# Approximate values from a learned model for known or invented materials (not simulated directly)

When CaCuCr2O8 (P-1) is calculated with ML-r²SCAN, the cohesive energy is 4.9 eV/atom.